Output of a DFT surrogate for known or invented materials (not calculations)

formula & symmetry & functional & α_s (opaque sample) [%] \\
\hline
Mg3CaAu4 & P4/mmm & ML-DFT-r2SCAN & 16.3 \\